A dilute Ni solute in Zr (zirconium) (space group #194) was studied in ML-DFT-r2SCAN, where its solution energy relative to the elemental solute equals 0.60 eV. Within ML-DFT-r2SCAN, a dilute Zn solute in bcc niobium is found to have a solution energy relative to the elemental solute of -0.06 eV.